Estimates for ideal, clean interfaces

W(110) on TeO2(101) (paratellurite structure) | surrogate r²SCAN+rVV10 (remark: this method failed a lab check: a work of adhesion's change between two substrates) | interfacial work of separation 2.9 J/m²
Fd-3m PrMg2(100) on Fm-3m LiF(100) | surrogate r²SCAN+rVV10 (remark: this method failed a lab check: work of separation) | interfacial work of separation 0.4 J/m²
NiO(100) deposited on AlO2H(100) | surrogate r²SCAN+rVV10 | interfacial work of separation 0.9 J/m²
interface between Cu3Au(111) and CaTiO3(100) | surrogate r²SCAN+rVV10 (remark: this method failed a lab check: a work of adhesion's change between two substrates) | interfacial work of separation 0.8 J/m²
Cu(111) deposited on Ba2Bi2O5(10-1) | surrogate r²SCAN+rVV10 (remark: this method failed a lab check: work of separation) | interfacial work of separation 0.8 J/m²
ScNiBi(110) deposited on GaP(110) | surrogate r²SCAN+rVV10 | interfacial work of separation 1.4 J/m²
YH2(111) deposited on AgCd2GaS4(110) | surrogate r²SCAN+rVV10 (remark: this method failed a lab check: work of separation) | interfacial work of separation 1.2 J/m²
Sc2C(0001) deposited on NdS(100) | surrogate r²SCAN+rVV10 | interfacial work of separation 1.4 J/m²
Nb(110) deposited on cubic CdS(111)A | surrogate r²SCAN+rVV10 (remark: this method failed a lab check: work of separation) | interfacial work of separation 2.7 J/m²
Mo2B(101) deposited on ZrMo2(110) | surrogate r²SCAN+rVV10 | interfacial work of separation 6 J/m²
In(110) deposited on RbH(110) | surrogate r²SCAN+rVV10 (remark: this method failed a lab check: work of separation) | interfacial work of separation 0.7 J/m²
Pnma Pt3Ge2(100) on Pnma ZrPtGe(001) | surrogate r²SCAN+rVV10 | interfacial work of separation 3.4 J/m²
interface between Ca(001) and Ta-terminated Ta2N(10−11) | surrogate r²SCAN+rVV10 (remark: this method has passed no lab check, and failed one on pairs that react) | interfacial work of separation 2.5 J/m²
R-3m Pt3Te4(0001) on P-3m1 Ag2F(10-10) | surrogate r²SCAN+rVV10 | interfacial work of separation 0.8 J/m²
TaAs(001) deposited on Nb3Se4(11-20) | surrogate r²SCAN+rVV10 | interfacial work of separation 1.7 J/m²
AgAlS2(101) deposited on Se(10-10) | surrogate r²SCAN+rVV10 | interfacial work of separation 0.4 J/m²